Estimates, from a fitted model

# ML-estimated band gap [eV]; ML-estimated shear modulus G [GPa]
NaYMg2Te2S2: 2.69, 22.6
orthorhombic Al₄BaCaO₈ (space group Imm2, #44): 6.67, 53
ZrBiTe3: 0.12, 20.2
Cs₂Hg₃Se₈Sn₂: 1.90, 9.8
InNaSe₃Zn: 2.43, 12.9
Cs2NaInI6: 2.18, 6.2
BaMnAsS₀.₀₂F₀.₉₈: 1.35, 29.2
K₁₀Mg₄Se₁₇Si₄: 3.02, 10.6